Compound & Space group & System & Theory & Remark & Result \\
\hline
Ca & R-3m & Hf at infinite dilution & ML-r²SCAN+rVV10 & - & heat of solution from its element 1.30 eV \\
a-Al2O3-HfO2-SnO2 (28.2 mol% Al2O3 and 19.2 mol% SnO2, balance HfO2) & - & - & ML-r²SCAN+rVV10 & a learned potential made the glass & density 6.71 g/cm³ \\
amorphous Al54Sb46 oxynitride with 23% N & - & - & ML-r²SCAN & a learned potential made the glass & predicted gap with tail states 2.35 eV \\
amorphous Ge7As13Te28Se52 & - & - & ML-r²SCAN & a learned potential made the glass & static dielectric constant 15.3 \\
Y4P9S3N17 & P1 & - & ML-HSE & - & predicted band gap 4.14 eV \\
film of tetragonal SnO(001) on sulvanite-type Cu3VSe4(110) & - & - & ML-r²SCAN+rVV10 with HSE06 band edges & - & valence offset (film less substrate) 0.35 eV \\
BaCa3BiTeN & Cccm & - & ML-r²SCAN+rVV10 & - & formation energy -1.42 eV/atom \\
KBaF3 & P-1 & - & ML-r²SCAN & - & mean electron effective mass 0.57 m_e \\